Estimated by a model fitted to DFT

F-43m ZnS(100) on Cmcm InPO4(011) by ML-r2SCAN+rVV10 => interfacial work of separation 1.4 J m⁻²
Pb (110) with a Fe3Al2Si4 (001) overlayer by ML-r2SCAN+rVV10 => interfacial work of separation 1.75 J m⁻²
NdPdBi (110) with a Be (10-10) overlayer by ML-r2SCAN+rVV10 (remark: this method failed a lab check: work of separation) => interfacial work of separation 2.03 J m⁻²
Ba4Sb2O (001) with a cubic ZnS (100) overlayer by ML-r2SCAN+rVV10 => interfacial work of separation 1.56 J m⁻²